{"compound": "CsTmZnTe3", "space_group": "Cmcm", "method": "ML-r²SCAN+rVV10", "remark": "4f levels left out", "slope of E_g versus pressure [meV/GPa]": -97}
{"compound": "Mo-Fe-Co compound Mo₂Fe₃Co₃", "space_group": "P-6m2", "method": "ML-r2SCAN", "light transmittance τ_v of a 10 nm layer [%]": 11.1}
{"compound": "ZnCr₂Se₂S₂", "space_group": "F-43m", "system": "vacancy on the Cr sublattice (V_Cr), defect formation energy minimized over growth conditions", "method": "ML-r²SCAN with HSE06 band edges", "remark": "further charges may be stable", "formation energy E_f of the defect with charge 0 for a Fermi level at the top of the valence band [eV]": 2.49}
{"compound": "Ca3ZrSi2O9", "space_group": "P21/c", "system": "Y on Zr's site, in the growth that favours it most", "method": "ML-r²SCAN with HSE06 band edges", "remark": "further charges may be stable", "formation energy E_f of the defect with charge 0 for a Fermi level at the top of the valence band [eV]": 1.71}
{"compound": "La₂₆AlIn₂Ga₄Tc₂", "space_group": "P-6m2", "method": "ML-r2SCAN", "interband imaginary permittivity ε″ at 3 eV": 11.0}
{"compound": "Hf-Rh-Pt compound Hf₂RhPt", "space_group": "Cmcm", "method": "ML-r2SCAN", "reflectance at the dip minimum [%]": 39.9}
{"compound": "MgGe2Se5", "space_group": "C2221", "method": "ML-r²SCAN+rVV10 shifted to the HSE06 gap", "estimated absorption threshold measured from the band-gap energy [eV]": 0.199}
{"compound": "Ta-Mo compound Ta₄Mo₃", "space_group": "I4/mmm", "method": "ML-r2SCAN", "reflectance at the dip minimum [%]": 52.0}
{"compound": "CdF₂ (110) with a NiAl (110) overlayer", "method": "ML-r²SCAN+rVV10", "remark": "this method failed a lab check", "wetting angle θ [deg]": 108}
{"compound": "Sr₂LaZn₁₅In₃Si₆Ir₁₅", "space_group": "P4/mbm", "method": "ML-r2SCAN", "spectral reflectance R(λ) at 633 nm [%]": 50.9}
{"compound": "Mn4Pt4Al", "space_group": "I4/mmm", "method": "ML-r2SCAN", "stiffness matrix element C66 [GPa]": 60.5}
{"compound": "amorphous Fe63Co19B12Mo6", "method": "ML-r2SCAN", "remark": "a learned potential made the glass", "average bond length [Å]": 2.527}
{"compound": "Pr(OH)₂Br", "space_group": "Pnma", "method": "ML-r2SCAN", "stiffness matrix element C13 [GPa]": 27}
{"compound": "Nb7Zn37InGa6", "space_group": "P6/mmm", "method": "ML-r2SCAN", "total density of states (TDOS) at E_F [per eV per atom]": 0.262}
{"compound": "HfNbN", "space_group": "P4/nmm", "method": "ML-r2SCAN", "Young's modulus [GPa]": 285}
{"compound": "Ba-Ir-Ga compound Ba₄IrGa₁₂", "space_group": "Im-3m", "method": "ML-r2SCAN", "electronic density of states at the Fermi level N(E_F) [per eV per atom]": 0.513}
{"compound": "nickel palladium sulfide (Ni₂PdS₄)", "space_group": "Fd-3m", "method": "ML-r2SCAN", "spectral reflectance R(λ) at 450 nm [%]": 49.1}
{"compound": "Sc2WHfC3", "space_group": "Cm", "method": "ML-r2SCAN", "CIELAB lightness L*": 71.0}
{"compound": "Al₃S₃H", "space_group": "Pnma", "method": "ML-r²SCAN+rVV10 and r²SCAN", "centre of the most intense infrared absorption band [1/cm]": 660}
{"compound": "Zn-Cd-Bi compound Zn₆CdBi", "space_group": "P-6m2", "method": "ML-PBEsol", "total density of states (TDOS) at E_F [per eV per atom]": 0.310}
{"compound": "In-Ag-Ga compound In₂Ag₈Ga", "space_group": "C2/m", "method": "ML-r2SCAN", "spectral reflectance R(λ) at 650 nm [%]": 77.4}
{"compound": "Ca2La2Ga8NiAg6Pd", "space_group": "P4mm", "method": "ML-r2SCAN", "interband imaginary permittivity ε″ at 3 eV": 7.8}
{"compound": "NbAs₂P₃O₁₅", "space_group": "P1", "method": "ML-r2SCAN", "vibrational Helmholtz free energy at 100 K [meV per atom]": 93.5}
{"compound": "TiGeMoO₆", "space_group": "P-1", "method": "ML-r²SCAN+U", "stiffness matrix element C44 [GPa]": 120.0}